Surrogate-model predictions

When a magnesium–carbon defect pair (Mg_Ga–C_i) in beta-Ga2O3 is calculated with ML-predicted HSE, the binding energy of the complex (positive means attraction) for Mg_Ga⁻¹ + C_i⁰ ⇌ (Mg_Ga-C_i)⁻¹ is 0.31 eV.
We ran ML-HSE on a lithium–sodium defect pair (Li_Ti–Na_i) in anatase TiO2 [I41/amd] and found that its binding energy of the complex (positive means attraction) for Li_Ti⁻¹ + Na_i⁺¹ ⇌ (Li_Ti-Na_i)⁰ is 0.57 eV.
We ran ML-HSE on a beryllium–scandium defect pair (Be_Al–Sc_Al) in α-Al2O3 and found that its binding energy of the complex (positive means attraction) for Be_Al⁺² + Sc_Al⁰ ⇌ (Be_Al-Sc_Al)⁺² is 0.36 eV.
When a chromium–lithium defect pair (Cr_i–Li_i) in diamond cubic Si is calculated with surrogate HSE, the binding energy of the complex (positive means attraction) for EF at the CBM is 0.34 eV.
We ran ML-predicted HSE on a beryllium–palladium defect pair (Be_Si–Pd_Si) in 4H-SiC and found that its binding energy of the complex (positive means attraction) for EF at the CBM is -1.42 eV.
We ran ML-predicted HSE on N on O's site next to Te on O's site in wurtzite ZnO [P63mc] and found that its binding energy of the complex (positive means attraction) for N_O⁰ + Te_O⁰ ⇌ (N_O-Te_O)⁰ is 0.39 eV.
When As on Zr's site next to K on Zr's site in monoclinic ZrO2 [P21/c] is calculated with ML-HSE, the binding energy of the complex (positive means attraction) for As_Zr⁻¹ + K_Zr⁻³ ⇌ (As_Zr-K_Zr)⁻⁴ is 0.09 eV.
We ran ML-predicted HSE on Cd on Ga's site next to Mg on In's site in InGaZnO4 [P2/m] (an ordered alloy) and found that its binding energy of the complex (positive means attraction) for Cd_Ga⁻¹ + Mg_In⁻¹ ⇌ (Cd_Ga-Mg_In)⁻² is -0.3 eV.
We ran estimated HSE on Fe on Ga's site next to interstitial Co in wurtzite GaN [P63mc] and found that its binding energy of the complex (positive means attraction) for Fe_Ga⁻¹ + Co_i⁺¹ ⇌ (Fe_Ga-Co_i)⁰ is 1.07 eV.
When Ca on W's site next to Mo on W's site in 2H-WSe2 [P63/mmc] is calculated with ML-predicted HSE, the binding energy of the complex (positive means attraction) for Ca_W⁻¹ + Mo_W⁰ ⇌ (Ca_W-Mo_W)⁻¹ is 0.04 eV.
When Nb on Si's site next to P on Si's site in α-quartz SiO2 [P3221] is calculated with surrogate HSE, the binding energy of the complex (positive means attraction) for Nb_Si⁺¹ + P_Si⁺¹ ⇌ (Nb_Si-P_Si)⁺² is -0.69 eV.
We ran ML-estimated HSE on Cl on C's site next to Ga on C's site in C [Fd-3m] and found that its binding energy of the complex (positive means attraction) for Cl_C⁰ + Ga_C⁻¹ ⇌ (Cl_C-Ga_C)⁻¹ is 1.61 eV.
When an arsenic–carbon defect pair (As_N–C_Si) in sinoite (Si2N2O) is calculated with ML-predicted HSE, the binding energy of the complex (positive means attraction) for EF at midgap is 1.46 eV.
We ran ML-estimated HSE on a germanium–zinc defect pair (Ge_Si–Zn_Si) in beta-Si3N4 [P63/m] and found that its binding energy of the complex (positive means attraction) for EF at the CBM is -1.45 eV.
We ran ML-estimated HSE on F on O's site next to Re on Hf's site in monoclinic HfO2 [P21/c] and found that its binding energy of the complex (positive means attraction) for F_O⁰ + Re_Hf⁻² ⇌ (F_O-Re_Hf)⁻² is 0.88 eV.
We ran ML-estimated HSE on Be on Hf's site next to interstitial Hf in HfSiO4 [I41/amd] and found that its binding energy of the complex (positive means attraction) for Be_Hf⁻¹ + Hf_i⁺⁴ ⇌ (Be_Hf-Hf_i)⁺³ is 3.99 eV.
When a sodium–tin defect pair (Na_Al–Sn_Al) in rhombohedral perovskite LaAlO3 is calculated with estimated HSE, the binding energy of the complex (positive means attraction) for neutral pair from neutral constituents is 4.26 eV.
When a magnesium–chromium defect pair (Mg_In–Cr_i) in bixbyite In2O3 is calculated with ML-predicted HSE, the binding energy of the complex (positive means attraction) for Mg_In⁻¹ + Cr_i⁺² ⇌ (Mg_In-Cr_i)⁺¹ is 1.43 eV.
We ran ML-HSE on a boron–fluorine defect pair (B_Ge–F_O) in rutile GeO2 and found that its binding energy of the complex (positive means attraction) for neutral pair from neutral constituents is 4.25 eV.
We ran ML-HSE on a lanthanum–strontium defect pair (La_Zr–Sr_Zr) in ZrSiO4 [I41/amd] and found that its binding energy of the complex (positive means attraction) for La_Zr⁻¹ + Sr_Zr⁰ ⇌ (La_Zr-Sr_Zr)⁻¹ is 0.17 eV.
We ran estimated HSE on a magnesium–nickel defect pair (Mg_Ca–Ni_i) in CaF2 [Fm-3m] and found that its binding energy of the complex (positive means attraction) for EF at midgap is 0.45 eV.
When a chlorine–copper defect pair (Cl_i–Cu_i) in ZB GaAs is calculated with surrogate HSE, the binding energy of the complex (positive means attraction) for Cl_i⁻¹ + Cu_i⁺¹ ⇌ (Cl_i-Cu_i)⁰ is 0.71 eV.
When an indium–titanium defect pair (In_Mg–Ti_Mg) in rock salt MgO is calculated with ML-estimated HSE, the binding energy of the complex (positive means attraction) for EF at midgap is -0.4 eV.
We ran surrogate HSE on a silicon–strontium defect pair (Si_Zr–Sr_Hf) in HfZrO4 [Pc] (an ordered alloy) and found that its binding energy of the complex (positive means attraction) for Fermi level at the host's own trapped hole's level is 0.28 eV.
When the hydrogen interstitial adjacent to the vanadium interstitial in 2H-WS2 is calculated with ML-estimated HSE, the binding energy of the complex (positive means attraction) for H_i⁰ + vanadium_i⁺¹ ⇌ (H_i-vanadium_i)⁺¹ is 1.55 eV.
We ran ML-HSE on an indium–zinc defect pair (In_Y–Zn_Y) in cubic Y2O3 and found that its binding energy of the complex (positive means attraction) for neutral pair from neutral constituents is 0.28 eV.
When a tellurium–sodium defect pair (Te_Sb–Na_i) in zinc blende GaSb [F-43m] is calculated with ML-predicted HSE, the binding energy of the complex (positive means attraction) for Te_Sb⁺¹ + Na_i⁺¹ ⇌ (Te_Sb-Na_i)⁺² is -0.27 eV.
When a lithium–niobium defect pair (Li_Al–Nb_Al) in B3 AlAs is calculated with ML-estimated HSE, the binding energy of the complex (positive means attraction) for EF at the CBM is 0.14 eV.
When Ba on Sc's site next to interstitial Cu in cubic Sc2O3 [Ia-3] is calculated with ML-HSE, the binding energy of the complex (positive means attraction) for neutral pair from neutral constituents is 4.49 eV.
When S on Ge's site next to interstitial O in diamond-cubic Ge [Fd-3m] is calculated with ML-predicted HSE, the binding energy of the complex (positive means attraction) for S_Ge⁰ + O_i⁰ ⇌ (S_Ge-O_i)⁰ is 0.62 eV.
When a phosphorus–zinc defect pair (P_Mo–Zn_Mo) in 2H-MoS2 [P63/mmc] is calculated with surrogate HSE, the binding energy of the complex (positive means attraction) for P_Mo⁻¹ + Zn_Mo⁻¹ ⇌ (P_Mo-Zn_Mo)⁻² is 0.2 eV.
When a calcium–magnesium defect pair (Ca_Sn–Mg_Sn) in rutile SnO2 is calculated with ML-estimated HSE, the binding energy of the complex (positive means attraction) for Ca_Sn⁻¹ + Mg_Sn⁻¹ ⇌ (Ca_Sn-Mg_Sn)⁻² is 0.81 eV.